# Surrogate-model predictions (not first-principles results)

ML-r²SCAN gives a neutral missing tellurium atom in monoclinic IrSiTe in No. 14 (in the tellurium-rich limit) a change of net moment of -0.01 μB.
ML-r2SCAN and HSE06 gives monoclinic Be$_{7}$O$_{11}$Si$_{2}$ in No. 4 a largest thickness coupling k2 of 0.09 %.
ML-r²SCAN predicts that Au2FeZn4Nb2Ho3 in P-3m1, No. 164 has an elastic constant (C13) of 73 GPa.
ML-r2SCAN+rVV10 gives Cs2PaI2O4 in C2/m an estimated least direct gap of 1.31 eV.
ML-r2SCAN+U predicts that Mn2Tl3F9 in Immm has a distance to the next valence band of its spin of 0.056 eV.
ML-r2SCAN+rVV10 shifted to the HSE06 gap gives monoclinic C$_{13}$H$_{14}$N$_{2}$O$_{4}$ in No. 4 an efficiency of an ideal solar cell 0.5 μm thick by direct absorption of 0.1 %.
ML-HSE06 gives monoclinic C$_{14}$H$_{24}$Al$_{2}$ in No. 12 an estimated least direct gap of 4.68 eV.
ML-r²SCAN gives orthorhombic BiIO$_{2}$Sr in No. 63 a longitudinal sound speed of 3.28 km/s.
ML-r2SCAN with spin–orbit coupling gives triclinic C$_{13}$H$_{11}$BrN$_{5}$ in No. 2 a valence spin splitting coefficient α of 0.0000 eV Å.
ML-r2SCAN+U predicts that a (11$\bar{2}$0) slab of rhombohedral GdLuO$_{6}$Sr$_{3}$ in No. 167 has a filled surface states above valence top of 0.169 eV.
ML-r2SCAN+rVV10 gives triclinic C$_{21}$H$_{15}$NO$_{8}$ in No. 1 a hole density of states mass of 9.7 m_e.
ML-r²SCAN predicts that monoclinic MoNi$_{4}$Ru$_{2}$Si$_{7}$Sr$_{2}$ in No. 10 has a reflectance (550 nm) of 48.6 %.
ML-r²SCAN predicts that tetragonal AlIn$_{4}$Y$_{5}$ in No. 123 has a universal anisotropy index of 5.4.
ML-r2SCAN+rVV10 with HSE06 band edges gives I4/mmm Ba2SnO4(001) on P63/mmc CuAlO2(10-10) a conduction offset (film less substrate) of 0.96 eV.
ML-r²SCAN gives trigonal LaO$_{6}$SbTi in No. 149 a highest longitudinal phonon frequency at gamma of 716 cm-1.
ML-r²SCAN gives tetragonal In$_{2}$Nb$_{7}$Rh$_{2}$ in No. 127 a lowest plasmon of 16.5 eV.
ML-r2SCAN+U predicts that rhombohedral Mo$_{2}$O$_{12}$Ra$_{4}$Re in No. 166 has a magnetisation of 0.002 T.
ML-r²SCAN gives Gd2VO4(AsO4) in P-1 (at 300 K) a median speed (heat carriers) of 2.70 km/s.
ML-r²SCAN gives RhCdVO5 in P-1 a cohesive energy with spin-orbit coupling of 4.88 eV/atom.
ML-r²SCAN predicts that tetragonal AlPt$_{2}$Ti in No. 123 has a rms Fermi velocity of 5.93 ×10⁵ m/s.
ML-r2SCAN shifted to the HSE06 gap gives triclinic Mg$_{6}$Np$_{4}$O$_{24}$Zn$_{2}$Zr$_{3}$ in No. 2 a refractive index at 589 nm of 2.06.
ML-r²SCAN gives monoclinic C$_{4}$Y$_{8}$Zn$_{3}$ in No. 12 a reflectance (450 nm) of 42.6 %.
ML-r2SCAN and HSE06 predicts that trigonal CrIO$_{6}$Sr in No. 163 has a birefringence of 0.254.
ML-r2SCAN, against HSE06's band edges gives a missing oxygen atom in monoclinic lanthanum tantalate in No. 13 a defect's deepest level, from the nearer band edge of 2.08 eV.
ML-r2SCAN+rVV10 gives C6H8BrCuN2 in C2/c an elastic constant (C11) of 24 GPa.
ML-r2SCAN+U predicts that orthorhombic Mg$_{3}$Mn$_{2}$O$_{8}$ in No. 64 has a lead of parallel spins over the best other order of -1 meV per magnetic atom.
ML-r2SCAN, of the electrons alone, at long wavelengths gives orthorhombic B$_{2}$BiO$_{12}$SbY$_{4}$ in No. 26 a refractive index of 2.06.
ML-r²SCAN predicts that hexagonal BiInNi$_{3}$Se$_{2}$ in No. 189 has a cohesive energy of 3.62 eV/atom.
ML-r²SCAN gives HfMg2ZrCu4 in P4/mmm a reflectance (633 nm) of 48.5 %.
ML-r2SCAN shifted to the HSE06 gap gives tetragonal calcium sulphate in No. 141 a refractive index at 589 nm (along c) of 1.65.
ML-r2SCAN+rVV10 gives Pt(111) on SrMoO4(112) (scheelite structure) (remark: this method failed a lab check) a contact angle of 130 degrees.
ML-r2SCAN+rVV10 and r2SCAN predicts that trigonal AgBaHfS$_{2}$ScSe$_{4}$ in No. 159 has a strongest infrared line's intensity of 1214 km/mol.